Rough figures, taken from calculations and perturbed at random

approximate HSE06 run on m-HfO2, first-neighbour pair formed by the V_O defect and the V_O defect finished: location of ε(+1/0) above the valence band edge = 4.1 eV